Values estimated by a neural network (not first-principles results).

Calculations on a Sr-on-Ag substitution (Sr_Ag) in Ag2GaAlS4 (I-4) with ML-r2SCAN with HSE06 band edges (remark: further charges may be stable) yield a (+/0) CTL above the VBM of 2.7 eV.
Calculations on antisite P on the In sublattice (P_In) in In2AsP (P-4m2) with ML-HSE06 (remark: further charges may be stable) yield a (+/0) CTL above the VBM of 0.8 eV.
Calculations on interstitial Li in MgSnO3 (R-3c) with ML-HSE06 (remark: further charges may be stable) yield a (+/0) CTL above the VBM of 4.1 eV.
Calculations on a Pd-on-C substitution (Pd_C) in BaCN2 (R-3m) with ML-HSE06 (remark: further charges may be stable) yield a (+/0) CTL above the VBM of 0.9 eV.
Calculations on N vacancy in YPa3N6 (Ia-3) with ML-HSE06 (remark: further charges may be stable) yield a (+/0) CTL above the VBM of 2.2 eV.
Calculations on a F-on-O substitution (F_O) in Sr3Ga2O6 (I4/mmm) with ML-HSE06 (remark: further charges may be stable) yield a (+/0) CTL above the VBM of 2.8 eV.
Calculations on a Mn-on-Mg substitution (Mn_Mg) in Mg4V2O9 (P2_1) with ML-r2SCAN with HSE06 band edges (remark: further charges may be stable) yield a (+/0) CTL above the VBM of 2.5 eV.
Calculations on S on F's site in RhF3 (R-3c) with ML-r2SCAN with HSE06 band edges (remark: further charges may be stable) yield a (+/0) CTL above the VBM of 0.9 eV.
With ML-HSE06, we obtain for a W-on-Nb substitution (W_Nb) in Nb2CrH8C14O10 (C2) (remark: further charges may be stable) a (+/0) CTL above the VBM of 2.0 eV.
Calculations on a F-on-O substitution (F_O) in Si3TiO8 (I-42m) with ML-r2SCAN with HSE06 band edges (remark: further charges may be stable) yield a (+/0) CTL above the VBM of 3.7 eV.
With ML-HSE06, we obtain for Cr on Mg's site in MgGeSb2 (I-42d) (remark: further charges may be stable) a (+/0) CTL above the VBM of 0.0 eV.
Calculations on a Co-on-Al substitution (Co_Al) in AlAsO4 (I-4) with ML-r2SCAN with HSE06 band edges (remark: further charges may be stable) yield a (+/0) CTL above the VBM of 1.4 eV.
Calculations on O vacancy in PrGaO3 (Pnma) with ML-HSE06 (remark: further charges may be stable; 4f levels left out) yield a (+/0) CTL above the VBM of 3.4 eV.
With ML-HSE06, we obtain for a Ni-on-Mg substitution (Ni_Mg) in Mg2ZnSe2S (Cmc2_1) (remark: further charges may be stable) a (+/0) CTL above the VBM of 0.2 eV.
With ML-r2SCAN with HSE06 band edges, we obtain for interstitial H in MgZrN2 (R-3m) (remark: further charges may be stable) a (+/0) CTL above the VBM of 2.0 eV.
Calculations on a N-on-O substitution (N_O) in Ca2Al2Hf2O9 (Pbcn) with ML-r2SCAN with HSE06 band edges (remark: further charges may be stable) yield a (+/0) CTL above the VBM of 1.6 eV.
Calculations on an Ir-on-O substitution (Ir_O) in ZnSn7Nb8O28 (C2) with ML-HSE06 (remark: further charges may be stable) yield a (+/0) CTL above the VBM of 1.3 eV.
Calculations on a F-on-O substitution (F_O) in SrLaMgTaO6 (Pc) with ML-r2SCAN with HSE06 band edges (remark: further charges may be stable) yield a (+/0) CTL above the VBM of 5.0 eV.
Calculations on antisite Ga on the Zn sublattice (Ga_Zn) in AgZn2GaTe4 (I-42m) with ML-HSE06 (remark: further charges may be stable) yield a (+/0) CTL above the VBM of 1.6 eV.
Calculations on a Bi-on-In substitution (Bi_In) in In3GaAs4 (P-43m) with ML-DD-RSH-CAM (remark: further charges may be stable) yield a (+/0) CTL above the VBM of 0.6 eV.
Calculations on As on Se's site in Rb2Se2 (P-62m) with ML-HSE06 (remark: further charges may be stable) yield a (+/0) CTL above the VBM of 0.5 eV.
Calculations on an O-on-F substitution (O_F) in LiSbF6 (R-3) with ML-r2SCAN with HSE06 band edges (remark: further charges may be stable) yield a (+/0) CTL above the VBM of 1.9 eV.
With ML-r2SCAN+rVV10 with HSE06 band edges, we obtain for an I-on-Se substitution (I_Se) in NaAuTeSe3 (P2_1/m) (remark: further charges may be stable) a (+/0) CTL above the VBM of 0.5 eV.
Calculations on an I-on-O substitution (I_O) in BaCO3 (Pnma) with ML-r2SCAN with HSE06 band edges (remark: further charges may be stable) yield a (+/0) CTL above the VBM of 3.3 eV.
Calculations on a Sm-on-Ca substitution (Sm_Ca) in Ca2MgAs2 (Cmc2_1) with ML-HSE06 (remark: further charges may be stable; 4f levels left out) yield a (+/0) CTL above the VBM of 1.9 eV.
With ML-r2SCAN with HSE06 band edges, we obtain for Te on Sb's site in Sc3SbO7 (Cmcm) (remark: further charges may be stable) a (+/0) CTL above the VBM of 3.5 eV.
Calculations on an Y-on-Cd substitution (Y_Cd) in Cd2Ge2As3P (C2) with ML-HSE06 (remark: further charges may be stable) yield a (+/0) CTL above the VBM of 0.8 eV.
With ML-HSE06, we obtain for an In-on-Cd substitution (In_Cd) in CdSiAsP (I2_12_12_1) (remark: further charges may be stable) a (+/0) CTL above the VBM of 1.8 eV.
Calculations on interstitial As (As_i) in Rb3BAs2 (C2/c) with ML-HSE06 (remark: further charges may be stable) yield a (+/0) CTL above the VBM of 0.2 eV.
Calculations on interstitial O (O_i) in SnAl4O7 (Pmn2_1) with ML-HSE06 (remark: further charges may be stable) yield a (+/0) CTL above the VBM of 0.6 eV.
Calculations on a Sr-on-Ag substitution (Sr_Ag) in BaYAgS3 (Cmcm) with ML-r2SCAN+rVV10 with HSE06 band edges (remark: further charges may be stable) yield a (+/0) CTL above the VBM of 2.4 eV.
Calculations on interstitial Hg in CaHg2O3 (Imm2) with ML-HSE06 (remark: further charges may be stable) yield a (+/0) CTL above the VBM of 1.3 eV.